All values below are estimates from a machine-learned model of what the named method would give, not calculations or measurements. Some random noise has been added.

For rutile SnO2 containing a single Cr interstitial and interstitial Ru as nearest neighbours, ML-estimated HSE06 gives the complex binding energy (sum of the two neutral formation energies minus that of the neutral pair) as 0.4 eV.
With the ML-estimated HSE06 functional, the binding energy (energy released when two neutral defects form a neutral pair) for the Zr_Ge substitutional defect paired with one Br atom in place of a host Ge atom at nearest-neighbour distance in germanium works out to about 2.49 eV.
The segregation energy (final minus initial energy as the dopant leaves the semiconductor interior for the best interface site) that ML-estimated r2SCAN assigns to the WSi2 (MoSi2 type)/SiGe(001) interface with an interstitial Ru atom (remark: an idealized interface) is -2.3 eV.
The value we adopt for the ML-estimated HSE06 capture energy (drop in energy on adding one neutral interstitial to the neutral cluster) of an extra vanadium atom between lattice sites attached to a vacant site bordered by four Mg in substitutional positions in silicon is 2.27 eV.
The ML-estimated HSE06 value of the neutral complex binding energy for one Ni atom in an interstitial position and a single Pt interstitial side by side in Si is 1.0 eV.
The table lists the ML-estimated r2SCAN+rVV10 relaxed work of separation (impurity left on the energetically preferred surface) for an overlayer of Sr(001) on rock salt-type TiC(001) with 8.0e14 Mg atoms per square centimetre at the buried interface (remark: this method has passed no lab check, and failed one on pairs that react) as 1.1 J/m².
